| crystal | symmetry | system | functional | remark | result |
|---|---|---|---|---|---|
| monolayer GeS/ZrSiTe | - | - | ML-r²SCAN+rVV10 with HSE06 band edges | this method failed a lab check | barrier height Φ$_{Bn}$ 1.72 eV |
| Sc$_2$HfH$_6$ | P$\bar{3}$m1 | - | ML-r2SCAN | - | bulk resistivity at room temperature 26.2 μΩ cm |
| YZn in contact with InGaP$_2$ (001) | - | - | ML-r2SCAN | - | areal energy density of the interface -1.65 J m-2 |
| TaPd$_7$ | C2/m | (010) face | ML-r2SCAN | - | NH$_3$ adsorption energy using the regularized-restored SCAN (r²SCAN) functional -0.95 eV |
| spinel Li$_2$MoO$_4$ | - | - | ML-r²SCAN+U and HSE06 | - | high-frequency dielectric constant 3.36 |
| amorphous Sn38Ag37Co25 oxide | - | - | ML-r²SCAN+rVV10 | a learned potential made the glass | Young's modulus E 91 GPa |
| Ba$_6$As$_2$NO | P2$_1$/c | - | ML-r²SCAN+rVV10 | - | predicted band gap 0.00 eV |
| C$_8$H$_{18}$Ni$_3$N$_{12}$O$_6$S$_2$ | P$\bar{1}$ | - | ML-r²SCAN+rVV10 | - | effective mass (holes) 10.9 m_e |
| largely disordered Ca$_3$Al on an a-Al$_2$O$_3$ substrate, with 4.5 O/nm² at the interface | - | - | ML-r2SCAN | a learned potential made the glass; this method failed a lab check | EWF 3.12 eV |
| CuZn (110) on a sinoite-type Si$_2$N$_2$O (010) substrate | - | - | ML-r²SCAN+rVV10 with HSE06 band edges | - | barrier height Φ$_{Bn}$ 4.20 eV |
| Ni3B on AlGaN2(0001) | - | - | ML-r²SCAN with HSE06 band edges | this method failed a lab check | barrier height Φ$_{Bn}$ 2.07 eV |
| Cs$_2$MgPdCl$_6$ | I4/mmm | - | ML-r²SCAN+rVV10 | - | conduction-band effective mass 1.73 m_e |
| Fm$\bar{3}$m NdSb (100)/R3c LiTaO$_3$ (11$\bar{2}$0) interface | - | - | ML-r²SCAN+rVV10 | this method failed a lab check | ideal work of separation 0.99 J m-2 |
| Zn$_2$SnGeN$_4$ | I$\bar{4}$ | - | ML-r2SCAN | - | optical dielectric constant calculated with r2SCAN 6.54 |
| Fm$\bar{3}$m CsH (100) deposited on R$\bar{3}$ CrCl$_3$ (0001) | - | - | ML-r²SCAN+rVV10 with HSE06 band edges | - | valence band offset E$_v$(film) − E$_v$(substrate) 2.78 eV |
| TiCuHg | Pnma | (210) face | an ML model of the study of adsorption in HSE06+D4 (starting from r²SCAN's structures) | - | COOH adsorption energy (HSE06+D4) -1.95 eV |
| K2BiS3 | Cc | - | ML-r2SCAN | - | compression modulus 16.9 GPa |
| Li$_3$V$_5$O$_{10}$ | P1 | - | ML-r²SCAN+U | - | predicted band gap 0.66 eV |
| Fm-3m Ni(110) on P63mc AlN(0001)A, fit 2 | - | - | ML-r²SCAN+rVV10 with HSE06 band edges | this method failed a lab check | barrier height Φ$_{Bn}$ 3.20 eV |
| Mo$_3$Re on an a-ZrO$_2$ substrate | - | - | ML-r2SCAN | a learned potential made the glass; this method failed a lab check | EWF 4.03 eV |
| C$_7$H$_2$NBr$_2$Cl | P2$_1$/m | - | ML-r²SCAN+rVV10 | - | predicted band gap 2.75 eV |
| MgFe$_3$(Nb$_2$O$_7$)$_2$ | Pnma | - | ML-r²SCAN+U | - | predicted band gap 1.64 eV |
| Zn$_4$B$_6$O$_{12}$Te | I$\bar{4}$3m | - | ML-r2SCAN | - | optical dielectric constant calculated with r2SCAN 3.49 |
| Sr$_2$Fe$_2$GeO$_7$ | P2$_1$ | - | ML-r²SCAN+U | - | predicted band gap 3.13 eV |